Machine-learning estimates, not calculations

* alpha-quartz GeO2 (P3121, no. 152), Li_i–H_i complex: surrogate HSE (remark: shallow levels aren't counted) (+2/0) thermodynamic transition level below the conduction band edge 1.94 eV
* diamond cubic Si (Fd-3m), vacancy of Si next to interstitial Co: estimated HSE binding energy E_b (neutral pair from neutral constituents, energy cost of separating the pair) 2.11 eV
* monoclinic HfO2 (P21/c, no. 14), O_i–Y_Hf complex: ML-predicted HSE (remark: shallow levels aren't counted) (0/−1) thermodynamic transition level above the valence band edge 1.21 eV
* InGaZnO4 (P2/m, no. 10), Ti_Zn–Ba_Ga complex, ordered alloy: ML-HSE binding energy E_b (n-type limit, E_F = E_c, energy cost of separating the pair) 0.81 eV
* SiC (F-43m, no. 216), migration of the H_C–v_C pair, 3C, 1- charge state: estimated r²SCAN migration barrier 3.23 eV
* c-BN, Ta_B–C_N complex: ML-HSE binding energy E_b (p-type limit, E_F = E_v, energy cost of separating the pair) 0.83 eV
* wurtzite ZnO (P63mc), Mn on Zn's site next to interstitial N: ML-estimated HSE (remark: shallow levels aren't counted) (+2/+1) thermodynamic transition level above the valence band edge 0.41 eV
* cuprite (Cu2O), O_i–In_Cu complex: ML-estimated HSE binding energy E_b (In_Cu[+1] + O_i[0] -> (In_Cu–O_i)[+1], energy cost of separating the pair) 0.05 eV
* cubic diamond (C), F_i–Si_C complex: ML-predicted HSE binding energy E_b (n-type limit, E_F = E_c, energy cost of separating the pair) -0.22 eV
* LaAlO3 (R-3c, no. 167), Cl interstitial migration, rhombohedral, 3+ charge state: surrogate r²SCAN migration barrier 2.02 eV
* α-quartz SiO2, F_i–Sr_Si complex: estimated HSE binding energy E_b (neutral pair from neutral constituents, energy cost of separating the pair) 2.3 eV
* ZnSe (F-43m, no. 216), As interstitial migration, zinc-blende, 1- charge state: ML-predicted r²SCAN migration barrier 0.65 eV